Machine-learning estimates, not calculations

According to surrogate HSE06, Ta interstitial with charge +4 in ZnS (zinc-blende) has a kinetic barrier to long-range diffusion of 1.62 eV.